## trigonal SiMoSe2S2 (P-3m1, no. 164)
ML-r2SCAN+rVV10 results
electron band mass: 0.6 mₑ

## orthorhombic intermetallic MoCuAl2 (Cmmm, no. 65)
ML-r2SCAN results
predicted band-gap energy: 0.0 eV

## triclinic La2SmZrTa6Ti6 (P1, no. 1)
ML-r2SCAN results
shear modulus G: 33 GPa

## orthorhombic cesium palladium sulfide Cs2PdS (Cmcm, no. 63)
ML-HSE06 results
predicted band-gap energy: 1.5 eV

## hexagonal TmNb9Fe6SnPd4 (P-62m, no. 189)
ML-r2SCAN results
formation enthalpy: -0.1 eV atom⁻¹

## Na2UO2(CsO3) (R3m)
ML-HSE06 results
electronic part of the relative permittivity (εel): 3.0

## β-Al0.25In0.25Ga1.5O3/β-AlIn0.25Ga0.75O3 on β-Al1.25In0.5Ga0.25O3(−201)
an ML model of a dielectric-dependent hybrid+SOC results
remark: this method failed a lab check
conduction band discontinuity ΔEc (positive if higher in β-AlIn0.25Ga0.75O3): 0.5 eV

## GdMoO5 (P21/c)
ML-r2SCAN results
electronic part of the relative permittivity (εel): 3.7

## cubic aluminum nitride AlN(110) surface (F-43m, no. 216)
ML-r2SCAN results
adsorption energy of CO calculated with the r²SCAN functional: -1.2 eV

## a-Pb0.82Sr0.18O
ML-r2SCAN with HSE06's shift results
remark: a learned potential made the glass; this method failed a lab check
predicted Tauc gap energy ET: 2.5 eV

## Hf(0001)–quartz-structured SiO2(0001) interface
ML-r2SCAN+rVV10 results
remark: this method failed a lab check
ideal work of separation: 0.4 J/m^2

## MoNi4 on a 4H-SiC(000-1) substrate
ML-r2SCAN with HSE06 band edges results
remark: this method failed a lab check
Schottky barrier to the conduction band: 1.3 eV

## orthorhombic niobium rhenium nitride NbReN3 (F222, no. 22)
ML-r2SCAN results
compression modulus: 266 GPa

## Cs2Ca3Tm3Au4 (Fm-3m)
ML-r2SCAN results
remark: 4f levels left out
predicted band-gap energy: 0.0 eV

## hexagonal thulium cobalt boride TmCo3B2 (P6/mmm, no. 191)
ML-r2SCAN results
resistivity ρ at 300 K: 17 micro-ohm cm

## monoclinic silver manganese platinum sulfide Ag2MnPt2S6 (C2/m, no. 12)
ML-r2SCAN results
formation enthalpy: -0.4 eV atom⁻¹